Machine-learning estimates (not first-principles results):

RbY$_{2}$AgSe$_{4}$ (No. 63)
functional: ML-r2SCAN+rVV10
electron DOS mass m$_{de}$: 1.23 m_e